Estimates, from a fitted model

Columns: ML-estimated total thermal conductivity [W/(m K)]; ML-estimated linear thermal expansivity [ppm/°C]
Rb<sub>3</sub>AsSe<sub>3</sub>: 0.67, 31.4
Cu0.88Ag0.1InSe0.12Te1.88: 2.1, 8.8
strontium indium lead selenide SrIn<sub>2</sub>PbSe<sub>6</sub> (R3, rhombohedral): 0.49, 13.7
CaSe3: 1.3, 17.0
Na<sub>7</sub>Eu<sub>3</sub>Fe<sub>12</sub>Ag<sub>2</sub>Sb<sub>14</sub>: 1.6, 21.9
iron carbide Fe<sub>3</sub>C<sub>2</sub>: 14, 10.0
terbium indium selenide TbInSe<sub>3</sub>: 0.9, 11.4
lithium yttrium lutetium chloride Li<sub>2</sub>YLuCl<sub>8</sub>: 1.2, 23.4
Ca4GdBi3O10: 1.3, 11.5
beryllium aluminum nickel oxide BeAl<sub>1.97</sub>Ni<sub>0.03</sub>O<sub>4</sub>: 29, 7.7
potassium sodium antimonide K<sub>0.9</sub>Na<sub>0.1</sub>Sb: 0.70, 32.0
BaHCl<sub>3</sub>: 1.0, 29.5
thallium selenide Tl<sub>5</sub>Se<sub>7</sub>: 0.48, 21.0
holmium cobalt oxide Ho<sub>1.98</sub>Co<sub>0.02</sub>O<sub>3</sub>: 7.3, 8.4
yttrium cadmium silicide YCdSi: 4.2, 13.2
Pr2Ti2O7: 1.8, 10.6
Rb<sub>2</sub>Te<sub>2</sub>Bi: 0.52, 29.8
NbCoP<sub>0.85</sub>Sn<sub>0.15</sub> (Pnma, orthorhombic): 7.1, 9.5
chromium bismuth copper oxide CrBiCuO<sub>4</sub>: 2.4, 9.2
LaNbCrAg<sub>3</sub>Se<sub>7</sub>: 0.47, 13.8
magnesium selenite (MgSeO<sub>3</sub>): 3.1, 15.5
calcium gallium phosphide Ca<sub>3</sub>GaP<sub>3</sub>: 2.5, 13.2
P<sub>2</sub>Hg (C2/c, monoclinic): 2.1, 11.2
potassium manganese chloride KMn<sub>2</sub>Cl<sub>5</sub>: 1.4, 24.4